Estimated by a model fitted to DFT

- P-4m2 AlGaAs2(100) [zincblende (110)] on P-4m2 InGaAs2(100) [zincblende (110)]: estimated r2SCAN+rVV10 work of separation 1.71 J m-2
- neodymium monosulfide (100) grown on beryllium selenide (100): estimated r2SCAN+rVV10 (remark: this method failed a lab check: work of separation) work of separation 1 J m-2
- Fm-3m TaC(100) on Pm-3m Pd3Sn(110): estimated r2SCAN+rVV10 work of separation 2.58 J m-2
- niobium disilicide (0001) grown on lanthanum oxyfluoride (101): estimated r2SCAN+rVV10 (remark: this method failed a lab check: work of separation) work of separation 1.32 J m-2
- bismuth(01-12) grown on zirconium silicate (110): estimated r2SCAN+rVV10 (remark: this method failed a lab check: work of separation) work of separation 0.3 J m-2
- silver(100) grown on manganese(II) fluoride (101): estimated r2SCAN+rVV10 (remark: this method failed a lab check: work of separation) work of separation 0.64 J m-2
- osmium(0001) grown on AlB2-type yttrium disilicide (10-10): estimated r2SCAN+rVV10 work of separation 3.93 J m-2
- palladium(001) in contact with wolframite-structured magnesium tungstate (010): estimated r2SCAN+rVV10 (remark: this method failed a lab check: a work of adhesion's change between two substrates) work of separation 0.83 J m-2
- manganese arsenide (10-11) grown on CaCd2As2(0001): estimated r2SCAN+rVV10 (remark: this method failed a lab check: work of separation) work of separation 1.02 J m-2
- FeNi3(100) grown on Pt2Te3(0001): estimated r2SCAN+rVV10 work of separation 1.93 J m-2
- TaIr3(110) grown on potassium bromide (110): estimated r2SCAN+rVV10 (remark: this method failed a lab check: work of separation) work of separation 0.8 J m-2
- molybdenum disilicide (001) grown on Ta2Ni(211): estimated r2SCAN+rVV10 work of separation 4.45 J m-2
- Cmcm Nb2B3(010) on P-3m1 Ta2C(01-11): estimated r2SCAN+rVV10 work of separation 4.65 J m-2
- tetragonal barium titanate (100) grown on cadmium fluoride (110): estimated r2SCAN+rVV10 work of separation 1.42 J m-2
- P6/mmm ZrB2(10-11) on I4/mmm Ba2HfS4(001): estimated r2SCAN+rVV10 (remark: this method failed a lab check: work of separation) work of separation 1.24 J m-2
- AlInN2(010) [wurtzite (10-10)] grown on thallium bromide (110): estimated r2SCAN+rVV10 work of separation 1.3 J m-2